Provenance: each value below was estimated by a machine-learned model emulating the named method, and none was calculated or measured. Some random noise has been added.

ML-predicted r²SCAN puts the interface segregation energy for Yb (fcc) on Si(110) with substitutional N at the interface (remark: an idealized interface) at -3.3 eV.
ML-predicted r2SCAN+rVV10 | a layer of Co(0001) on a substrate of La2SiO5(100) with O at a dose of 9.5e14 cm^-2 sandwiched between them (remark: this method failed a lab check: a work of adhesion's change between two substrates) | work of separation (relaxed, with the impurity staying on whichever surface gives the lower energy) | 0.67 J m-2
Result for interstitial Au next to interstitial Li in InGaZnO4 (P2/m, an ordered alloy), ML-predicted HSE06 level, binding energy (energy released on pairing) for neutral defects: about 1.3 eV.
ML-predicted HSE06 predicts the E_bind for neutral defects (positive means attraction) for substitutional Te on the As site paired with substitutional H on the As site (Te_As–H_As) in zincblende aluminium arsenide to be about 1.7 eV.
Applied to In on Ge's site next to Zr on Ge's site in diamond-cubic Ge (Fd-3m), ML-predicted HSE06 gives the E_bind for neutral pair from neutral constituents (positive means attraction) as 0.1 eV.
Result for the Hf (hcp)/Si(001) heterointerface hosting a single F interstitial (remark: an idealized interface), ML-predicted r²SCAN level, solute segregation energy (energy with the dopant at its preferred interface site less that with it in the semiconductor): about -1.54 eV.
Q: What is the ML-predicted HSE06 trap binding energy (last interstitial only, all species neutral, positive if trapped) for the Sn3V cluster in diamond-cubic Ge (Fd-3m) after capturing interstitial Mo? A: 1.84 eV.
Density functional theory with ML-predicted HSE06 puts the binding energy (positive if they attract) (between neutral defects) for the complex formed by a substitutional chlorine impurity at the oxygen site and an interstitial niobium atom (Cl(O)–Nbᵢ) in tetragonal germanium(IV) oxide at -0.7 eV.
The short answer is that the ML-predicted HSE06 pair binding energy (neutral defects, energy cost of separating the pair) for a defect pair of a calcium dopant on a boron site and a nickel dopant on a boron site in zinc-blende BN is about 0.08 eV.
The value we adopt for the ML-predicted HSE06 binding energy (positive if they attract) (between neutral defects) of the complex formed by the Pt interstitial and the Pd interstitial (Pt_i–Pd_i) in diamond cubic Si is 0.7 eV.
In this work, the work of adhesion (energy per area to part the interface into relaxed surfaces, leaving the impurity where the energy is lower) for Au(111) deposited over H impurities at 1.3e15 cm⁻² on La2O3(0001) (remark: this method failed a lab check: a work of adhesion's change between two substrates) at the ML-predicted r2SCAN+rVV10 level is about 0.7 J m-2.
Next is a vacant site bordered by four S in substitutional positions in α-Ge after capturing the vanadium interstitial, where ML-predicted HSE06 puts the trap binding energy (last interstitial only, all species neutral, positive if trapped) at 2.7 eV.
The value we adopt for the ML-predicted r²SCAN work of separation after relaxation of an interface holding N at 3.5 atoms per nm² between Pt(111) and Ti-terminated Ti2AlC(0001) (remark: not checked against measurements) is about 3.58 J m-2.
